These calculated values have been blurred a little, so none is exact.

The approximate HSE06 hybrid DFT functional places the Eb (Fermi level at the conduction band minimum, positive if bound) for lithium incorporated on the gallium sublattice adjacent to lithium incorporated on the gallium sublattice in beta-gallium oxide (C2/m, no. 12) (remark: Li_Ga–Li_Ga(-4) may not be converged) at about -1.77 eV.
Our approximate r2SCAN meta-GGA estimate of the migration barrier in the (0 0 1) plane for migration of the ruthenium interstitial in hexagonal boron nitride (q = +1, unpaired electrons: 1) (remark: If the spin changes on the way, to 3 unpaired electrons, the barrier in r2SCAN could be as low as 1.15 eV; If the spin changes on the way, to 3 unpaired electrons, the barrier in HSE06 could be as low as 1.23 eV) is about 1.42 eV.
At the approximate r2SCAN+rVV10 with HSE06 band edges level, the band offset CBM(BP) − CBM(ZnSe) for F-43m BP(110) on F-43m ZnSe(110) is about 0.3 eV.
For In0.25Ga0.75N/GaN on GaN(0001), the approximate HSE06 + SOC band offset CBM(GaN) − CBM(In0.25Ga0.75N) is about 0.57 eV.
Method: approximate r2SCAN meta-GGA; property: segregation energy from bulk In0.5Al0.5As; structure: H as an interstitial at the interface of In0.5Al0.5As on In0.5Ga0.5As(001) (1.44×10¹⁴ per cm²); value: -0.24 eV.
Approximate r2SCAN+rVV10 with HSE06 band edges | TiNBr on In2Se3-tet (remark: unreliable, as it has next to no gap) | band offset CBM(TiNBr) − CBM(In2Se3-tet) | -1.1 eV
Approximate r2SCAN+rVV10 with HSE06 band edges puts the band offset VBM(PbF2) − VBM(PbZrO3) for a PbF2(110)/PbZrO3(100) heterostructure at -1.98 eV.
The predicted Eb (N_O⁵⁺ + Si_Ge⁰ -> (N_O-Si_Ge)⁵⁺, positive if bound) for N on O's site next to Si on Ge's site in rutile GeO2 (P42/mnm) (remark: N_O–Si_Ge(+5) may not be converged; N_O(+5) can rearrange into a lower defect; N_O(+5) may not be converged; the host may rearrange around N_O(+5)), using approximate PBE0, is about 1.92 eV.
With approximate HSE06 hybrid DFT, the Eb (Fermi level in the middle of the gap, positive if bound) for carbon incorporated on the sulfur sublattice adjacent to niobium incorporated on the tungsten sublattice in 2H-tungsten disulfide (P63/mmc, no. 194) is -0.45 eV.
